The numbers that follow are not calculations or measurements: all are machine-learned estimates of what the specified method would give. Some random noise has been added.

The table lists the surrogate HSE06 pairing energy (isolated neutral defects minus neutral pair, positive if bound) for As at a site normally held by C and an interstitial Mo atom in adjacent positions in the SiC (P63mc) lattice as 0.7 eV.
What does surrogate r2SCAN give for the bulk-to-interface transfer energy (dopant energy at the best interface site minus that in the semiconductor) of a single Li interstitial where BaSi6 (relaxed from COD 8103027) meets Si(001) (remark: an idealized interface)? -0.4 eV.
Surrogate HSE06 | a pair of adjacent defects in zinc-blende BAs comprising Te occupying one As site and the La_B substitutional defect | neutral-pair binding energy (positive when the pair is more stable than its separate neutral parts) | about 1.3 eV
Applied to the NbGe2 (CrSi2 type)/Si(001) heterointerface hosting a single N atom replacing Si (remark: an idealized interface), surrogate r2SCAN gives the segregation energy (dopant energy at the best interface site minus that inside the semiconductor) as -2.15 eV.
Modelling C on the Si sublattice at the interface that Si(001) forms with NbGe2 (CrSi2 type) (remark: an idealized interface) with surrogate r2SCAN, one finds that the solute segregation energy (energy with the dopant at its preferred interface site less that with it in the semiconductor) is about -0.3 eV.
For the pair dissociation energy (energy needed to split the neutral pair into isolated neutral defects) for H at a site normally held by Ge and substitutional Au on the Ge site in adjacent positions in the Ge lattice, the surrogate HSE06 value is about 1.08 eV.
Based on surrogate HSE06, the neutral binding energy (referenced to the two isolated neutral defects, positive if pairing is favoured) for the centre in SrTiO3 (I4/mcm) resulting from the capture of an interstitial Li atom by the V_Sr defect is estimated at 4.67 eV.
Method: surrogate r2SCAN; property: relaxed film-substrate work of separation; structure: the Tl(0001)/scheelite-type LiYF4(112) stack with 1.38 ML of S between the layers (remark: not checked against measurements); value: 0.1 J/m².
With the surrogate HSE06 functional, the defect binding energy (pair and separate parts all uncharged, positive means bound) for the 1NN complex of a single Mn interstitial with H on the Si sublattice in SiGe works out to about 2.48 eV.
At the surrogate HSE06 level, the incremental binding energy (separate cluster and interstitial minus the combined complex, all neutral) for the S3V complex in germanium after capturing C at an interstitial site is about 1.1 eV.
Note on the Sc_i defect at the plane of contact between ScNi2Ga and Si(001) (remark: an idealized interface): segregation energy (energy change on moving the dopant from inside the semiconductor to its most stable interface site) with surrogate r2SCAN is about -2.46 eV.
Going by surrogate r2SCAN+rVV10, the work of separation after relaxation for TiAl(101) deposited over Ti at 3.3 atoms per nm² on tetragonal zirconia-type HfO2(101) (remark: this method failed a lab check: a work of adhesion's change between two substrates) should be about 1.4 J/m².
Modelling one Sc atom in place of a host W atom as a nearest neighbour of a single P atom replacing S in bulk 2H-WS2 with surrogate HSE06, one finds that the neutral-pair binding energy (positive when the pair is more stable than its separate neutral parts) is 0.50 eV.
The surrogate r2SCAN number for the interfacial dopant segregation energy of the vanadium interstitial at an interface site in the V3Sn/Si(110) stack (remark: an idealized interface) is -2.8 eV.
With the surrogate r2SCAN functional, the energy of segregation (dopant at the optimal interface site minus dopant in the semiconductor) for one Au atom in an interstitial position in the interfacial region of Re/SiGe(110) (remark: an idealized interface) works out to about -1.8 eV.
For the defect in silicon made by adding Nb at an interstitial site to a single B2V defect, surrogate HSE06 gives the interstitial detachment energy (cost of moving the added interstitial far from the cluster, all species neutral) as about 3.81 eV.
The segregation energy (energy change on moving the dopant from inside the semiconductor to its most stable interface site) that surrogate r2SCAN assigns to Be occupying one Ge site at the junction of Mg and Ge(001) (remark: an idealized interface) is -0.3 eV.
